A fitted model's guesses for possibly hypothetical materials

compound; functional; remark; estimated Tauc gap [eV]
melt-quenched amorphous Se-Si-W (33 at.% Si and 19 at.% W, balance Se); ML-r2SCAN with HSE06's shift; "a learned potential made the glass; this method failed a lab check"; 1.96
melt-quenched amorphous lanthanum titanium zirconium oxide (La0.56Ti0.28Zr0.16O1.72); ML-r2SCAN with HSE06's shift; "a learned potential made the glass; this method failed a lab check"; 4.68
melt-quenched amorphous aluminum silicon magnesium oxide (Al0.63Si0.31Mg0.06O1.625); ML-r2SCAN with HSE06's shift; "a learned potential made the glass; this method failed a lab check"; 5.90
melt-quenched amorphous hafnium zirconium tantalum oxide (Hf0.5Zr0.29Ta0.21O2.105); ML-r2SCAN with HSE06's shift; "a learned potential made the glass; this method failed a lab check"; 4.95
melt-quenched amorphous Si24.1Al10Zr3O50.3N12.6; ML-r2SCAN with HSE06's shift; "a learned potential made the glass; this method failed a lab check"; 4.69
melt-quenched amorphous S-Sb-Se (37 at.% Sb and 10 at.% Se, balance S); ML-r2SCAN with HSE06's shift; "a learned potential made the glass; this method failed a lab check"; 1.72
melt-quenched amorphous (Al0.91B0.09)2O3; ML-r2SCAN with HSE06's shift; "a learned potential made the glass; this method failed a lab check"; 5.69
melt-quenched amorphous tungsten silicon sodium germanium oxide (W0.47Si0.23Na0.16Ge0.14O2.23); ML-r2SCAN with HSE06's shift; "a learned potential made the glass; this method failed a lab check"; 4.39
amorphous Ba36Ti30Hf21Zr13 oxide; ML-r2SCAN with HSE06's shift; "a learned potential made the glass; this method failed a lab check"; 4.72
amorphous As27Zr17Sb29Te27; ML-r2SCAN with HSE06's shift; "a learned potential made the glass; this method failed a lab check"; 0.80
melt-quenched amorphous Si-P-Hf-O (cation ratio Si:P:Hf = 79:11:10); ML-r2SCAN with HSE06's shift; "a learned potential made the glass; this method failed a lab check"; 6.74
amorphous Ag63In22Al10Zn5 oxide; ML-r2SCAN with HSE06's shift; "a learned potential made the glass; this method failed a lab check"; 1.93
melt-quenched amorphous Si-Te-Ta (32 at.% Te and 28 at.% Ta, balance Si); ML-r2SCAN with HSE06's shift; "a learned potential made the glass; this method failed a lab check"; 1.59
melt-quenched amorphous Nb-Al-O (cation ratio Nb:Al = 84:16); ML-r2SCAN with HSE06's shift; "a learned potential made the glass; this method failed a lab check"; 4.21
amorphous Fe79Ni21 oxynitride with 11% N; ML-r2SCAN with HSE06's shift; "a learned potential made the glass; this method failed a lab check"; 3.47
amorphous Sb17Ge14Se38Te31; ML-r2SCAN with HSE06's shift; "a learned potential made the glass; this method failed a lab check"; 1.05